Machine-learning estimates, not calculations

Calculations on Ag on Hf's site next to interstitial N in monoclinic HfO2 with ML-HSE06 yield an energy released by the reaction Ag_Hf(-3) + N_i(+1) → Ag_Hf–N_i(-2) of 1.83 eV. With estimated HSE06, we obtain for a complex of C replacing a Si atom and a Zr atom occupying a Si site in β-Si3N4 an energy gain upon C_Si(-2) + Zr_Si(-1) → C_Si–Zr_Si(-3) of 1.38 eV. With estimated HSE06, we obtain for Y occupying one Al site in the first coordination shell of one Sr atom in place of a host Al atom in wurtzite AlN [P63mc] an energy released by the reaction Sr_Al(-1) + Y_Al(0) → Sr_Al–Y_Al(-1) of -0.04 eV. Calculations on the Y_Ge-Cu_i complex in quartz-type GeO2 with estimated HSE06 yield a pair binding energy for a Fermi level at the host's own trapped hole's level of -0.54 eV.